Machine-learning estimates, not calculations

| formula | functional | remark | ideal work of separation [J m-2] |
|---|---|---|---|
| cubic HfN(100)/tetragonal Ba2OTe(001) junction | ML-r²SCAN+rVV10 | this method failed a lab check: work of separation | 0.6 |